Cr2CoTl8 (space group C2/m) was studied in ML-r2SCAN, where its predicted band gap equals 0.00 eV.
La6MgRu2 (space group R3) was studied in ML-r2SCAN, where its predicted band gap equals 0.00 eV.
C8H3Cl3N2O2 (space group P-1) was studied in ML-r²SCAN+rVV10, where its predicted band gap equals 2.41 eV.
Within ML-r2SCAN, cubic LiAl2O4 (space group #227) is found to have a predicted band gap of 0.00 eV.
tetragonal YTmAl2Te2 (space group #75) was studied in ML-r²SCAN+rVV10 (remark: 4f levels left out), where its predicted band gap equals 0.00 eV.
Ca2Ac5As5SeS (space group P222) was studied in ML-r2SCAN, where its predicted band gap equals 0.59 eV.
Within ML-r2SCAN, rhombohedral Na6Be3(AlO3)4 (space group #161) is found to have a predicted band gap of 3.88 eV.
orthorhombic LiY3Cu2Ru (space group #31) was studied in ML-r2SCAN, where its predicted band gap equals 0.00 eV.